Estimates for ideal, clean interfaces

According to estimated r2SCAN+rVV10, WN(10-10) on a Cs(100) substrate has a work of interfacial separation of 1.1 J m⁻².

At the estimated r2SCAN+rVV10 level, Cmcm ZrTe5(010) on Pnma Nb2C(100) shows a work of interfacial separation of 2 J m⁻².

At the estimated r2SCAN+rVV10 level, NdSF(001) on an InN(10-10) substrate shows a work of interfacial separation of 1 J m⁻².

According to estimated r2SCAN+rVV10, V(110) on a NdCd(111) substrate has a work of interfacial separation of 2.9 J m⁻².

According to estimated r2SCAN+rVV10, hexagonal Co(0001) on a GaP(111)A substrate (remark: this method failed a lab check: work of separation) has a work of interfacial separation of 2.7 J m⁻².

At the estimated r2SCAN+rVV10 level, Nb3Al2C(110) on a V2C(110) substrate shows a work of interfacial separation of 4.9 J m⁻².

At the estimated r2SCAN+rVV10 level, MnSb(10-10) on a CuTe(001) substrate shows a work of interfacial separation of 0.4 J m⁻².

At the estimated r2SCAN+rVV10 level, Pm-3m Cu3Au(100) on Fd-3m LaRh2(110) shows a work of interfacial separation of 3.2 J m⁻².

According to estimated r2SCAN+rVV10, P212121 As2O5(100) on I41/a BaMoO4(001) has a work of interfacial separation of 0.7 J m⁻².

According to estimated r2SCAN+rVV10, the interface between La(111) and rock salt-structured ScN(001) (remark: this method failed its lab check) has a work of separation (WoS) of 1.5 J m⁻².

According to estimated r2SCAN+rVV10, WB(001) on a Bi2Ru2O7(100) substrate has a work of interfacial separation of 2 J m⁻².

At the estimated r2SCAN+rVV10 level, Li3NbO4(100) on a Pb2OClF(010) substrate shows a work of interfacial separation of 0.3 J m⁻².

At the estimated r2SCAN+rVV10 level, the interface between TiN(001) and rutile-structured SnO2(110) (remark: this method failed a lab check: a work of adhesion's change between two substrates) shows a work of separation (WoS) of 2.1 J m⁻².

According to estimated r2SCAN+rVV10, P63/mmc AuSn(0001) on I4/m Ti5Te4(100) has a work of interfacial separation of 1.2 J m⁻².

At the estimated r2SCAN+rVV10 level, NbAs(103) on a Pd7Se4(010) substrate shows a work of interfacial separation of 2 J m⁻².

At the estimated r2SCAN+rVV10 level, Fm-3m HgPo(110) on P-62m Pd2Si(10-10) shows a work of interfacial separation of 1.9 J m⁻².

At the estimated r2SCAN+rVV10 level, Ti3Ge(110) on a BeF2(10-10) substrate (remark: this method failed a lab check: work of separation) shows a work of interfacial separation of 1.1 J m⁻².

At the estimated r2SCAN+rVV10 level, R-3m CdCl2(0001) on I-42d AgGaSe2(110) shows a work of interfacial separation of 0.2 J m⁻².

At the estimated r2SCAN+rVV10 level, the interface between Li(110) and bixbyite-structured Sc2O3(110) (remark: this method failed a lab check: a work of adhesion's change between two substrates) shows a work of separation (WoS) of 1.2 J m⁻².

At the estimated r2SCAN+rVV10 level, ScGe(111) on a Nb2AlC(0001) substrate shows a work of interfacial separation of 3.6 J m⁻².

At the estimated r2SCAN+rVV10 level, YZn(110) on an Y5Si3(10-10) substrate shows a work of interfacial separation of 2.5 J m⁻².

At the estimated r2SCAN+rVV10 level, NbSe2(0001) on a Rb2PtCl6(100) substrate (remark: this method failed a lab check: work of separation) shows a work of interfacial separation of 0.2 J m⁻².

According to estimated r2SCAN+rVV10, NiSb(0001) on an Er2O2Se(0001) substrate (remark: this method failed a lab check: work of separation) has a work of interfacial separation of 2.3 J m⁻².

According to estimated r2SCAN+rVV10, P21/m TaS3(10-2) on Fm-3m BaSe(100) (remark: this method failed a lab check: work of separation) has a work of interfacial separation of 0.3 J m⁻².

At the estimated r2SCAN+rVV10 level, MgCu2(110) on a Co2Si(100) substrate shows a work of interfacial separation of 3.9 J m⁻².

At the estimated r2SCAN+rVV10 level, Cmcm Pd3Te2(010) on Fd-3m LaPt2(100) shows a work of interfacial separation of 3.1 J m⁻².

At the estimated r2SCAN+rVV10 level, I4/mcm Hf2Si(001) on Fm-3m NaF(100) (remark: this method failed a lab check: work of separation) shows a work of interfacial separation of 0.8 J m⁻².

According to estimated r2SCAN+rVV10, Zr9S2(101) on a monoclinic MoO2(10-1) substrate has a work of interfacial separation of 3.6 J m⁻².

According to estimated r2SCAN+rVV10, P42/mnm MoO2(100) on P213 PtAl(110) has a work of interfacial separation of 1.9 J m⁻².

According to estimated r2SCAN+rVV10, Fm-3m CoSi2(111) on Fm-3m Al(100) has a work of interfacial separation of 2.2 J m⁻².

At the estimated r2SCAN+rVV10 level, Y2C(0001) on a MnPt(101) substrate shows a work of interfacial separation of 3 J m⁻².

At the estimated r2SCAN+rVV10 level, Ba2PbO4(110) on a cubic BN(110) substrate shows a work of interfacial separation of 1.8 J m⁻².